These calculated values have been blurred a little, so none is exact

Crystal & Space group & Case & Functional & Remark & Result \\
\hline
wurtzite aluminum nitride & - & Sc–H complex (Sc(Al)–H(i)) & approximate hybrid DFT (HSE06) & - & (−/+) transition level above the valence band 3.22 eV \\
bixbyite scandium oxide & - & Be hopping between interstitial positions, q = +2 & approximate DFT (r2SCAN) & - & migration barrier for 3D percolation 1.53 eV \\
wurtzite GaN & P63mc & Si on Ga's site next to a vacancy of N & approximate hybrid DFT (HSE06) & Si_Ga–v_N(+4) may not be converged & (2+/4+) transition level above the valence band 0.2 eV \\
zircon-type hafnium silicate & - & Ru hopping between interstitial positions, q = +1, unpaired electrons: 1 & approximate DFT (r2SCAN) & If the spin changes on the way, to 3 unpaired electrons, the barrier in r2SCAN could be as low as 1.05 eV; If the spin changes on the way, to 3 unpaired electrons, the barrier in HSE06 could be as low as 1.08 eV & ΔEm ([0 0 1] direction) 1.05 eV \\
zinc-blende SiGe & F-43m & B–H complex (B(Ge)–H(i)), ordered alloy phase & approximate hybrid DFT (HSE06) & - & pair binding energy (energy cost of separating the pair) for neutral pair from neutral constituents 1.59 eV \\
rutile germanium dioxide & - & vacancy–H complex (V(O)–H(i)) & approximate hybrid DFT (HSE06) & - & pair binding energy (energy cost of separating the pair) for (V(O)-H(i))[3+] from V(O)[2+] + H(i)[+] -0.6 eV \\
La2O3 & P-3m1 & Br migration by the interstitial mechanism, hexagonal, charge +1 & approximate hybrid DFT (HSE06) & - & migration barrier within the (0 0 1) plane 2.95 eV \\
zinc-blende gallium arsenide & F-43m & As–vacancy complex (As(Ga)–V(Ga)) & approximate hybrid DFT (HSE06) & As_Ga–v_Ga can rearrange into a lower defect & (2−/−) double acceptor level above the valence band 0.95 eV \\
BN & F-43m & S on N's site next to a vacancy of N & approximate hybrid DFT (HSE06) & S_N–v_N(0) can rearrange into a lower defect; S_N–v_N(-2) can rearrange into a lower defect; S_N–v_N(-2) has rearranged away from the named sites; S_N–v_N can rearrange into a lower defect & (2−/0) transition level below the conduction band 0.34 eV \\
cubic diamond (carbon) & - & As–S complex (As(C)–S(C)) & approximate hybrid DFT (HSE06) & As_C–S_C(+1) has rearranged away from the named sites; the host may rearrange around As_C–S_C(+1); As_C–S_C(0) has rearranged away from the named sites; the host may rearrange around As_C–S_C(0) & (0/+) donor level above the valence band 2.92 eV \\
2H-tungsten disulfide & P63/mmc & O–Re complex (O(S)–Re(W)) & approximate hybrid DFT (HSE06) & at or just beyond a band edge in HSE06 & acceptor ionization energy (−/0) 1.48 eV \\
4H-silicon carbide & - & B–Si complex (B(C)–Si(C)) & approximate hybrid DFT (HSE06) & - & pair binding energy (energy cost of separating the pair) for neutral pair from neutral constituents 0.98 eV \\
zinc-blende gallium antimonide & - & He hopping between interstitial positions, q = 0 & approximate DFT (r2SCAN) & - & migration barrier for 3D percolation 0.18 eV \\
HfO2 & Pca21 & C migration by the interstitial mechanism, polar orthorhombic, charge -2 & approximate DFT (r2SCAN) & - & ΔEm ([0 0 1] direction) 0.88 eV \\
zinc-blende ZnS & F-43m & Ag on Zn's site next to Na on Zn's site & approximate hybrid DFT (HSE06) & - & pair binding energy (energy cost of separating the pair) for Fermi level in the middle of the gap -0.46 eV \\
monoclinic IGZO (InGaZnO4) & P2/m & H–O complex (H(i)–O(i)), ordered alloy phase & approximate hybrid DFT (HSE06) & - & pair binding energy (energy cost of separating the pair) for (H(i)-O(i))[−] from H(i)[+] + O(i)[2−] 1.81 eV \\
C-type yttrium oxide & - & Si–Zr complex (Si(Y)–Zr(Y)) & approximate hybrid DFT (HSE06) & - & pair binding energy (energy cost of separating the pair) for (Si(Y)-Zr(Y))[3+] from Si(Y)[2+] + Zr(Y)[+] -0.22 eV \\
beta-Ga2O3 & C2/m & Al on Ga's site next to Fe on Ga's site & approximate hybrid DFT (HSE06) & - & pair binding energy (energy cost of separating the pair) for (Al(Ga)-Fe(Ga))[+] from Al(Ga)[0] + Fe(Ga)[+] 0.1 eV \\
bixbyite indium oxide & Ia-3 & Ga–N complex (Ga(In)–N(O)) & approximate hybrid DFT (HSE06) & - & (0/+) donor level above the valence band 2.21 eV \\
tetragonal SrTiO3 & I4/mcm & vacancy of O next to interstitial H & approximate hybrid DFT (HSE06) & sensitive to the host's soft mode; the perfect host can distort, which the reference lacks; the atom fills the vacancy & (+/3+) transition level above the valence band 1.81 eV \\
alpha-quartz silica & P3221 & B–Hf complex (B(Si)–Hf(Si)) & approximate hybrid DFT (HSE06) & - & pair binding energy (energy cost of separating the pair) for Fermi level in the middle of the gap 0.32 eV \\
zincite (zinc oxide) & - & Mg–H complex (Mg(Zn)–H(i)) & approximate hybrid DFT (HSE06) & - & pair binding energy (energy cost of separating the pair) for Fermi level at the valence band maximum 0.04 eV \\
cubic BAs & F-43m & Be on B's site next to Be on B's site & approximate hybrid DFT (HSE06) & - & (2−/−) double acceptor level below the conduction band 1.34 eV \\
alpha-alumina & - & Zn–Cu complex (Zn(Al)–Cu(i)) & approximate hybrid DFT (HSE06) & the host may rearrange around Zn_Al–Cu_i(-2); Zn_Al–Cu_i can rearrange into a lower defect & (2−/0) transition level above the valence band 7.65 eV \\
diamond-cubic germanium & - & vacancy–vacancy complex (V(Ge)–V(Ge)) & approximate hybrid DFT (HSE06) & - & pair binding energy (energy cost of separating the pair) for (V(Ge)-V(Ge))[4−] from V(Ge)[2−] + V(Ge)[2−] 0.85 eV \\
Si2N2O & Cmc21 & B on Si's site next to F on O's site & approximate hybrid DFT (HSE06) & - & pair binding energy (energy cost of separating the pair) for (B(Si)-F(O))[0] from B(Si)[−] + F(O)[+] 2.95 eV \\
InP & F-43m & Au migration by the interstitial mechanism, zinc-blende, charge +1 & approximate DFT (r2SCAN) & - & migration barrier for 3D percolation 0.04 eV \\
cubic magnesium oxide (MgO) & Fm-3m & N–N complex (N(O)–N(O)) & approximate hybrid DFT (HSE06) & - & pair binding energy (energy cost of separating the pair) for (N(O)-N(O))[2+] from N(O)[+] + N(O)[+] 2.72 eV \\
ordered ferroelectric HZO & - & Sb hopping between interstitial positions, q = -1 & approximate DFT (r2SCAN) & In r2SCAN a form with the displaced host atom further from the guest, or the host further rearranged, lies up to 0.4 eV below the lowest compact form & ΔEm ([0 0 1] direction) 1.47 eV \\
zinc-blende aluminum arsenide & - & Co hopping between interstitial positions, q = +1, unpaired electrons: 2 & approximate DFT (r2SCAN) & - & migration barrier for 3D percolation 0.95 eV \\
Cu & Fm-3m & Al migration by the vacancy mechanism, fcc, on Cu's site, paired with a vacancy of Cu & approximate DFT (r2SCAN) & - & migration barrier for 3D percolation 0.98 eV \\
TiSi2 & Fddd & O migration by the interstitial mechanism, C54 & approximate DFT (r2SCAN) & - & ΔEm ([1 0 0] direction) 0.31 eV \\